Estimates, from a fitted model

For each compound: ML-estimated band gap [electronvolts]; ML-estimated melting point [K]; ML-estimated atomic volume [Å³]
La₀.₇Y₀.₃O₂, 4.63 2237 14.60
Nd₂HfO₅, 4.81 2603 15.07
LiCu3SnTe4, 0.76 929 26.3
WO₀.₃₁Se₁.₆₉, 1.48 1528 19.51
Cu0.12Ni1.88NF, 2.16 1492 10.05
Mn₀.₅₂Fe₀.₄₈CO₃ [R3̄c, no. 167], 3.59 1187 10.11
RbNb₀.₉₄Ta₀.₀₆Se₂O₇, 4.01 1045 16.25
Tl0.1Bi1.9Pd3PtO8, 0.97 1388 12.88